# Approximate values from a learned model for known or invented materials

| Compound | Symmetry | Functional | Result |
|---|---|---|---|
| triclinic C6H9N5O4 | P-1 | ML-r²SCAN+rVV10 shifted to the HSE06 gap | real refractive index (589 nm) 1.75 |
| orthorhombic Sc2VTe | Pbcm | ML-r²SCAN+rVV10 | formation energy E_f calculated with spin–orbit coupling (SOC) -0.65 eV atom⁻¹ |